In0.8125Ga0.1875As/Cd0.8125Mg0.1875S0.5625Se0.4375 heterojunction, (110) orientation, at the in-plane lattice constant of InP
functional: ML-HSE06 + SOC
remark: this method failed a lab check
electron barrier from the first layer into the second: 0.3 eV